Compound & Functional & Remark & Valence band lineup (first layer measured from the second layer) [eV] \\
\hline
β-Al$_{0.5}$Ga$_{1.5}$O$_3$/β-Al$_{1.5}$In$_{0.5}$O$_3$ heterostructure, coherently strained to ($\bar{2}$01)-oriented β-Al$_{1.25}$In$_{0.5}$Ga$_{0.25}$O$_3$ & an ML model of a dielectric-dependent hybrid+SOC & this method failed a lab check & 0.11 \\
β-Al$_{1.5}$Ga$_{0.5}$O$_3$/β-In$_{0.5}$Ga$_{1.5}$O$_3$ heterostructure, coherently strained to ($\bar{2}$01)-oriented β-Ga$_2$O$_3$ & an ML model of a dielectric-dependent hybrid+SOC & this method failed a lab check & -0.66 \\
SrZr$_{0.75}$Sn$_{0.25}$O$_3$/La$_{0.5}$Y$_{0.5}$ScO$_3$ heterostructure, coherently strained to (001)-oriented SrZr$_{0.75}$Sn$_{0.25}$O$_3$ & an ML model of a dielectric-dependent hybrid+SOC & this method failed a lab check & -0.62 \\
β-AlGaO$_3$/β-AlIn$_{0.25}$Ga$_{0.75}$O$_3$ heterostructure, coherently strained to (001)-oriented β-Al$_{0.75}$Ga$_{1.25}$O$_3$ & an ML model of a dielectric-dependent hybrid+SOC & this method failed a lab check & -0.03 \\
NaTa$_{0.25}$Sb$_{0.75}$O$_3$/NaTa$_{0.5}$Sb$_{0.5}$O$_3$ heterostructure, coherently strained to (001)-oriented PrScO$_3$ & an ML model of a dielectric-dependent hybrid+SOC & this method failed a lab check & 0.01 \\
BaZr$_{0.25}$Ti$_{0.75}$O$_3$/SrTiO$_3$ heterostructure, coherently strained to (001)-oriented KTaO$_3$ & an ML model of a dielectric-dependent hybrid+SOC & this method failed a lab check & -0.28 \\
PbZr$_{0.75}$Sn$_{0.25}$O$_3$/CaZrO$_3$ heterostructure, coherently strained to (001)-oriented La$_{0.5}$Bi$_{0.5}$InO$_3$ & an ML model of a dielectric-dependent hybrid+SOC & this method failed a lab check & 1.00 \\
La$_{0.5}$Bi$_{0.5}$ScO$_3$/SrZrO$_3$ heterostructure, coherently strained to (001)-oriented YInO$_3$ & an ML model of a dielectric-dependent hybrid+SOC & this method failed a lab check & 1.20 \\
β-Al$_{1.25}$Ga$_{0.75}$O$_3$/β-Al$_{1.5}$Ga$_{0.5}$O$_3$ heterostructure, coherently strained to (001)-oriented β-Ga$_2$O$_3$ & an ML model of a dielectric-dependent hybrid+SOC & this method failed a lab check & 0.09 \\
β-In$_{0.25}$Ga$_{1.75}$O$_3$/β-Al$_{1.25}$Ga$_{0.75}$O$_3$ heterostructure, coherently strained to (001)-oriented β-Al$_{0.75}$Ga$_{1.25}$O$_3$ & an ML model of a dielectric-dependent hybrid+SOC & this method failed a lab check & 0.27 \\
BiInO$_3$/YInO$_3$ heterostructure, coherently strained to (001)-oriented Ba$_{0.5}$Ca$_{0.5}$SnO$_3$ & an ML model of a dielectric-dependent hybrid+SOC & this method failed a lab check & 0.69 \\
PbTiO$_3$/KNbO$_3$ heterostructure, coherently strained to (001)-oriented PrScO$_3$ & an ML model of a dielectric-dependent hybrid+SOC & this method failed a lab check & 0.88 \\
BiScO$_3$/Sr$_{0.5}$Pb$_{0.5}$Zr$_{0.5}$Hf$_{0.5}$O$_3$ heterostructure, coherently strained to (001)-oriented KTa$_{0.75}$Sb$_{0.25}$O$_3$ & an ML model of a dielectric-dependent hybrid+SOC & this method failed a lab check & 0.00 \\
KTaO$_3$/LaGa$_{0.75}$Sc$_{0.25}$O$_3$ heterostructure, coherently strained to (001)-oriented AgNbO$_3$ & an ML model of a dielectric-dependent hybrid+SOC & this method failed a lab check & -0.16 \\
Ba$_{0.5}$Pb$_{0.5}$Hf$_{0.25}$Ti$_{0.75}$O$_3$/Ba$_{0.5}$Sr$_{0.5}$HfO$_3$ heterostructure, coherently strained to (001)-oriented CaZrO$_3$ & an ML model of a dielectric-dependent hybrid+SOC & this method failed a lab check & 1.12 \\
SrHfO$_3$/NaSbO$_3$ heterostructure, coherently strained to (001)-oriented PrScO$_3$ & an ML model of a dielectric-dependent hybrid+SOC & this method failed a lab check & 0.07 \\
KSbO3/Ba0.5Sr0.5TiO3 on SrHf0.25Ti0.75O3(001) & an ML model of a dielectric-dependent hybrid+SOC & this method failed a lab check & -0.73 \\
LaAl$_{0.75}$Y$_{0.25}$O$_3$/LaGa$_{0.5}$Sc$_{0.5}$O$_3$ heterostructure, coherently strained to (001)-oriented SrZr$_{0.5}$Ti$_{0.5}$O$_3$ & an ML model of a dielectric-dependent hybrid+SOC & this method failed a lab check & 0.01 \\
SrZrO$_3$/PbTiO$_3$ heterostructure, coherently strained to (001)-oriented BaTiO$_3$ & an ML model of a dielectric-dependent hybrid+SOC & this method failed a lab check & -1.60 \\
β-AlIn$_{0.5}$Ga$_{0.5}$O$_3$/β-Al$_{0.25}$In$_{0.5}$Ga$_{1.25}$O$_3$ heterostructure, coherently strained to (001)-oriented β-Ga$_2$O$_3$ & an ML model of a dielectric-dependent hybrid+SOC & this method failed a lab check & -0.18 \\
Na$_{0.5}$Ag$_{0.5}$SbO$_3$/PbGeO$_3$ heterostructure, coherently strained to (001)-oriented SrSn$_{0.75}$Ti$_{0.25}$O$_3$ & an ML model of a dielectric-dependent hybrid+SOC & this method failed a lab check & -0.31 \\
KNbO3/BiInO3 on CaTiO3(001) & an ML model of a dielectric-dependent hybrid+SOC & this method failed a lab check & -1.01 \\
β-In0.25Ga1.75O3/β-AlIn0.5Ga0.5O3 on β-Al0.25Ga1.75O3(−201) & an ML model of a dielectric-dependent hybrid+SOC & this method failed a lab check & -0.09 \\
β-Ga$_2$O$_3$/β-Al$_{1.5}$Ga$_{0.5}$O$_3$ heterostructure, coherently strained to (001)-oriented β-Al$_{1.5}$In$_{0.25}$Ga$_{0.25}$O$_3$ & an ML model of a dielectric-dependent hybrid+SOC & this method failed a lab check & 0.29 \\